ML-DFT (r2SCAN) gives tantalum tetraboride (TaB$_{4}$) (P4/mbm) a modulus of elasticity in shear of 191 GPa.
ML-DFT (r2SCAN) gives an amorphous SiO$_{2}$/HfO$_{2}$ stack with an oxide layer whose cations are 75% terbium and 25% sodium (remark: a learned potential made the glass; this method failed a lab check; the HfO2 is largely crystalline) a ΔV$_{th}$ of -0.822 V.
ML-HSE06, on the structure from r²SCAN gives Rb2LaZnSb5O12 (I4/m) an ion-clamped dielectric constant from the HSE06 hybrid functional of 3.63.
an ML model of the study of adsorption in HSE06 (starting from r²SCAN's structures) predicts that the (11$\bar{2}$0) facet of CdHfN$_{2}$ (P3m1) has a nitrogen adsorption energy calculated with the HSE06 hybrid functional of 1.47 eV.
ML-DFT (r2SCAN) predicts that cubic Laves phase BiAu$_{2}$ has a heat of formation of 0.03 eV/atom.
ML-DFT (r2SCAN) gives Li$_{6}$MgBr$_{8}$ (P$\bar{4}$3m) a direction-averaged phonon thermal conductivity of the isotopically pure crystal at room temperature from the Boltzmann transport equation with r2SCAN of 1.56 W/m·K.
ML-hybrid DFT (HSE06) gives a Li atom occupying a Zn lattice site in ordered Cd$_{0.2}$Zn$_{0.8}$Te$_{0.8}$Se$_{0.2}$ (Imm2) (remark: further charges may be stable) an acceptor ionization energy (0/-) of 0.03 eV.
ML-r²SCAN with hybrid band edges gives the amorphous Er$_{0.6}$Al$_{0.4}$O$_{1.5}$/GaN heterojunction (remark: a learned potential made the glass; this method failed a lab check; 4f levels left out) a conduction band offset E$_{c}$(Er$_{0.6}$Al$_{0.4}$O$_{1.5}$) − E$_{c}$(GaN) of 1.80 eV.